{"formula": "Sn4ZnBa(100) surface", "sg": "Cmcm, No. 63", "xc": "ML-r²SCAN", "electron work function [eV]": 3.63}